- cubic Pd$_{3}$VTe$_{4}$ (P$\bar{4}$3m, no. 215): ML-r2SCAN+rVV10 ε$_{2}$^inter(1 eV) 16